Surrogate-model predictions

Compound & Theory & Remark & Result \\
\hline
cubic InTe (100) deposited on tetragonal IrO$_{2}$ (100) & ML-r2SCAN+rVV10 & - & work of separation per unit area 1.72 J/m^2 \\
cubic KMgF3 (100) deposited on rhombohedral LiCoO2 (10-14) & ML-r2SCAN+rVV10 & - & work of separation per unit area 1.72 J/m^2 \\
tetragonal Pt$_{2}$Si (101) deposited on cubic SrMg (111) & ML-r2SCAN+rVV10 & - & work of separation per unit area 2.63 J/m^2 \\
rhombohedral PdCoO$_{2}$ (01$\bar{1}$2) deposited on tetragonal InGaAs$_{2}$ (001) [zincblende (100)] & ML-r2SCAN+rVV10 & this method failed a lab check: work of separation & work of separation per unit area 1.14 J/m^2 \\
Fm-3m Pd(111) on I4/mmm TaNi2(001) & ML-r2SCAN+rVV10 & - & work of separation per unit area 4.42 J/m^2 \\
cubic GdSb (100) deposited on cubic Co$_{2}$FeAl (100) & ML-r2SCAN+rVV10 & - & work of separation per unit area 2.64 J/m^2 \\
cubic Cu (110) deposited on tetragonal MnIr (110) & ML-r2SCAN+rVV10 & - & work of separation per unit area 3.6 J/m^2 \\
Ba (110)/RuO$_{2}$ (101) & ML-r2SCAN+rVV10 & this method has passed no lab check, and failed one on pairs that react & interface separation energy 2.75 J/m^2 \\
tetragonal Gd$_{2}$BiO$_{2}$ (001) deposited on orthorhombic GeSe (100) & ML-r2SCAN+rVV10 & this method failed a lab check: work of separation & work of separation per unit area 1.79 J/m^2 \\
RuAl(110) on Li2SiO3(100) (lithium metasilicate structure) & ML-r2SCAN+rVV10 & this method failed a lab check: a work of adhesion's change between two substrates & interface separation energy 0.67 J/m^2 \\
rhombohedral CuCrO$_{2}$ (1$\bar{1}$02) deposited on tetragonal ZrSiO$_{4}$ (110) & ML-r2SCAN+rVV10 & - & work of separation per unit area 1.11 J/m^2 \\
cubic TiN (100) deposited on tetragonal ZrSiO$_{4}$ (110) & ML-r2SCAN+rVV10 & this method failed a lab check: work of separation & work of separation per unit area 1.09 J/m^2 \\
cubic Fe (110) deposited on tetragonal InBi (001) & ML-r2SCAN+rVV10 & - & work of separation per unit area 1.35 J/m^2 \\
Cu (001)/O-ended PtCoO$_{2}$ (0001) & ML-r2SCAN+rVV10 & this method has passed no lab check, and failed one on pairs that react & interface separation energy 3.36 J/m^2 \\
cubic MgAu (100) deposited on orthorhombic Co$_{2}$Si (100) & ML-r2SCAN+rVV10 & - & work of separation per unit area 3.26 J/m^2 \\
tetragonal In (110) deposited on tetragonal Ta$_{4}$N$_{5}$ (100) & ML-r2SCAN+rVV10 & - & work of separation per unit area 1.63 J/m^2 \\
cubic InTe (100) deposited on cubic RuTe$_{2}$ (100) & ML-r2SCAN+rVV10 & this method failed a lab check: work of separation & work of separation per unit area 1.03 J/m^2 \\
cubic Al (110) deposited on cubic Ir (111) & ML-r2SCAN+rVV10 & - & work of separation per unit area 4.57 J/m^2 \\
Nb (110)/Ni$_{2}$Si (101) & ML-r2SCAN+rVV10 & this method has passed no lab check, and failed one on pairs that react & interface separation energy 4.43 J/m^2 \\
I4/mmm Ba2HfS4(001) on F-43m BAs(110) & ML-r2SCAN+rVV10 & - & work of separation per unit area 0.7 J/m^2 \\
P-3m1 Ag2F(10-10) on Ibam SiSe2(010) & ML-r2SCAN+rVV10 & this method failed a lab check: work of separation & work of separation per unit area 0.44 J/m^2 \\
cubic V$_{3}$Sb (111) deposited on trigonal Zr$_{5}$Te$_{6}$ (10$\bar{1}$0) & ML-r2SCAN+rVV10 & - & work of separation per unit area 2.5 J/m^2 \\
cubic Co$_{2}$MnAl (111) deposited on hexagonal V$_{2}$AlC (0001) & ML-r2SCAN+rVV10 & - & work of separation per unit area 5.23 J/m^2 \\
Zr(0001) on PtSi(111) (MnP structure) & ML-r2SCAN+rVV10 & this method has passed no lab check, and failed one on pairs that react & interface separation energy 4.2 J/m^2 \\
rhombohedral MgCN$_{2}$ (11$\bar{2}$0) deposited on orthorhombic MgSiN$_{2}$ (010) & ML-r2SCAN+rVV10 & - & work of separation per unit area 1.25 J/m^2 \\
orthorhombic La$_{3}$TaO$_{7}$ (110) deposited on tetragonal BaS$_{3}$ (101) & ML-r2SCAN+rVV10 & - & work of separation per unit area 1.03 J/m^2 \\
cubic Cu (100) deposited on cubic TbHg (111) & ML-r2SCAN+rVV10 & - & work of separation per unit area 2.45 J/m^2 \\
CuZn(110) on GeO2(100) (rutile structure) & ML-r2SCAN+rVV10 & this method failed a lab check: a work of adhesion's change between two substrates & interface separation energy 1.19 J/m^2 \\
CoAl (110)/RuO$_{2}$ (101) & ML-r2SCAN+rVV10 & this method has passed no lab check, and failed one on pairs that react & interface separation energy 3.17 J/m^2 \\
cubic Ni (100) deposited on hexagonal Cr$_{2}$AlC (10$\bar{1}$0) & ML-r2SCAN+rVV10 & - & work of separation per unit area 3 J/m^2 \\
Fd-3m Pd13Te3(111) on I4/mcm Zr2Ni(110) & ML-r2SCAN+rVV10 & - & work of separation per unit area 4.52 J/m^2 \\
hexagonal Be (0001) deposited on 4H SiC (0001)A & ML-r2SCAN+rVV10 & this method failed a lab check: work of separation & work of separation per unit area 3.92 J/m^2 \\